# Learned estimates of DFT results for known or invented materials (not first-principles results)

1. Sc-Pd compound Sc5Pd2 (Cccm, no. 66): ML-r2SCAN shear elastic modulus 23.0 GPa
2. Sc6SeO12 (R-3, no. 148), Se vacancy: ML-r²SCAN with HSE06 band edges (remark: further charges may be stable) (−/0) acceptor level above the valence band 1.90 eV
3. lanthanum hafnium niobium oxide LaHfNbO6 (P-31c, no. 163): ML-r2SCAN valence-band hole effective mass 2.46 m0
4. tungsten (W), dilute Sc dopant: ML-r2SCAN dissolution energy from the elemental solute 0.17 eV